Machine-learning estimates, not calculations

zinc-blende GaAs, nearest-neighbour configuration of one N atom in place of a host As atom and the C interstitial by ML-predicted HSE06 (remark: shallow levels aren't counted) -> +1/0 level relative to the VBM 0.26 eV
α-quartz SiO2, Nb at a Si site paired with an O atom at an interstitial site by ML-HSE06 (remark: shallow levels aren't counted) -> -1/-2 thermodynamic level (from VBM) 7.45 eV
rock-salt MgO, first-neighbour pair formed by the Zn_Mg substitutional defect and In on the Mg sublattice by ML-predicted HSE06 (remark: shallow levels aren't counted) -> ε(0/-1) referenced to the valence band edge 6.23 eV
monoclinic HfO2 [P21/c], C occupying one O site next to B at a site normally held by Hf by surrogate HSE06 (remark: shallow levels aren't counted) -> location of ε(+3/+1) above the valence band edge 3.05 eV